Surrogate-model predictions

P6/mmm SrPd5(10-10) on Pmmn Cu3Sn(021); estimated r²SCAN+rVV10; work of separation 3.12 J/m²